Properties predicted by machine learning for possibly hypothetical materials (not simulated directly):

AgNiPt2O6 (Cmmm) by ML-r²SCAN => B0 205 GPa